These calculated values have been blurred a little, so none is exact.

For the valence band discontinuity ΔE_v (positive if higher in InN) of P63mc InN(11-20) on P-4m2 AlInP2(100) [zincblende (110)], approximate r2SCAN+rVV10 with HSE06 band edges yields about -1.01 eV.
As for tetragonal HfO2(001) on a cubic ZnSe(100) substrate, the valence band discontinuity ΔE_v (positive if higher in HfO2) with approximate r2SCAN+rVV10 with HSE06 band edges comes out at about -3.27 eV.
For C2/c Ta2O5(100) on Pnma YFeO3(110), the valence band discontinuity ΔE_v (positive if higher in Ta2O5) at the approximate r2SCAN+rVV10 with HSE06 band edges level of theory is 0.1 eV.
Question: For cubic CoAl2O4(111) on a rhombohedral RbTmO2(0001) substrate (remark: 4f levels left out), what is the valence band discontinuity ΔE_v (positive if higher in CoAl2O4) in approximate r2SCAN+rVV10 with HSE06 band edges? Answer: -2.03 eV.
Note that the approximate r2SCAN+rVV10 with HSE06 band edges valence band discontinuity ΔE_v (positive if higher in BP) for cubic BP(110) on a hexagonal AcCl3(11-20) substrate is 3.1 eV.
For the valence band discontinuity ΔE_v (positive if higher in SiC) for SiC(110) [F-43m] on a tetragonal MgF2(110) substrate, the approximate r2SCAN+rVV10 with HSE06 band edges value is 5.2 eV.
Within approximate r2SCAN+rVV10 with HSE06 band edges, the valence band discontinuity ΔE_v (positive if higher in AlSb) for zinc-blende AlSb(110) on a tetragonal PbTiO3(210) substrate comes to about 2.1 eV.
Approximate r2SCAN+rVV10 with HSE06 band edges | kesterite Cu2ZnSnS4(100) on a tetragonal Sr3Ti2O7(001) substrate | valence band discontinuity ΔE_v (positive if higher in Cu2ZnSnS4) | about -0.7 eV
For reference, the approximate r2SCAN+rVV10 with HSE06 band edges valence band discontinuity ΔE_v (positive if higher in PbF2) for β-PbF2(111) on a hexagonal WSe2(0001) substrate is about -2.2 eV.
For C2/m Ga2O3(100) on C2/m Ga4GeO8(001), the approximate r2SCAN+rVV10 with HSE06 band edges valence band discontinuity ΔE_v (positive if higher in Ga2O3) is about 0.3 eV.
With exchange and correlation described by approximate r2SCAN+rVV10 with HSE06 band edges, the valence band discontinuity ΔE_v (positive if higher in SrMg2As2) for trigonal SrMg2As2(0001) on a trigonal Ge2Sb2Te5(0001) substrate is 0.33 eV.
Applied to orthorhombic SrHfO3(010) on a trigonal Te(10-10) substrate, approximate r2SCAN+rVV10 with HSE06 band edges gives the valence band discontinuity ΔE_v (positive if higher in SrHfO3) as about -2.79 eV.
If you need the valence band discontinuity ΔE_v (positive if higher in BaWO4) for tetragonal BaWO4(001) on a tetragonal AlGaAs2(001) [zincblende (100)] substrate, approximate r2SCAN+rVV10 with HSE06 band edges gives -3.92 eV.
With the approximate r2SCAN+rVV10 with HSE06 band edges functional, the valence band discontinuity ΔE_v (positive if higher in WSe2) for P63/mmc WSe2(0001) on R-3m Bi2Se3(0001) works out to about 0.90 eV.
The table lists the approximate r2SCAN+rVV10 with HSE06 band edges valence band discontinuity ΔE_v (positive if higher in MoS2) for rhombohedral MoS2(0001) on a cubic CdSe(111)A substrate as about -0.14 eV.
For β-Ba2TiO4(10-1) on a cubic KCl(110) substrate, we find the approximate r2SCAN+rVV10 with HSE06 band edges valence band discontinuity ΔE_v (positive if higher in Ba2TiO4) to be 0.96 eV.
Approximate r2SCAN+rVV10 with HSE06 band edges predicts the valence band discontinuity ΔE_v (positive if higher in Ca3SiO) for orthorhombic Ca3SiO(100) on a cubic BAs(110) substrate to be 0.45 eV.
For Fm-3m RbI(100) on P63/mmc BN(0001), the valence band discontinuity ΔE_v (positive if higher in RbI) at the approximate r2SCAN+rVV10 with HSE06 band edges level of theory is about 0.9 eV.
